Estimated by a model fitted to DFT

Formula  Theory  Remark  Work of separation [J/m²]
Mg4Ta2O9(0001) grown on thorium dioxide (111)  ML-r²SCAN+rVV10  -  0.86
P63/mmc Zr(10-11) on Pbcn Mo2C(101)  ML-r²SCAN+rVV10  -  4.87
Sr3GaN3(0001) grown on thallium antimony telluride (0001)  ML-r²SCAN+rVV10  -  0.44
yttrium monoselenide (100) grown on SrZnF4(001)  ML-r²SCAN+rVV10  this method failed a lab check: work of separation  0.93
Sc(0001) on Nb-ended Nb2AlC(0001) (211 MAX structure)  ML-r²SCAN+rVV10  this method has passed no lab check, and failed one on pairs that react  4.01
zirconium trisulfide (001) grown on RbSmO2(10-14)  ML-r²SCAN+rVV10  -  0.6
Fm-3m Au(110) on P3221 SiO2(10-11)  ML-r²SCAN+rVV10  this method failed a lab check: work of separation  1.46
chromium tetraboride (100) grown on dinickel silicide (101)  ML-r²SCAN+rVV10  -  4.53
C2/m MgMoO4(110) on Pnma BaI2(001)  ML-r²SCAN+rVV10  -  0.3
BaPdS2(110) grown on Sr3P2O8(0001)  ML-r²SCAN+rVV10  -  0.47
P6/mmm SrPd5(11-21) on Im-3m Na(110)  ML-r²SCAN+rVV10  -  1.56
indium germanate (010) grown on actinium oxychloride (001)  ML-r²SCAN+rVV10  -  0.95
Ca3PN(100) grown on Ba2ZrO4(001)  ML-r²SCAN+rVV10  -  0.88
Hf(0001) on ZrO2(101) (tetragonal zirconia structure)  ML-r²SCAN+rVV10  this method failed a lab check: a work of adhesion's change between two substrates  2.35
ScRh3(100) grown on strontium molybdate (001)  ML-r²SCAN+rVV10  this method failed a lab check: work of separation  1.54
thorium monotelluride (111) grown on trigonal silica(10-10)  ML-r²SCAN+rVV10  this method failed a lab check: work of separation  3.23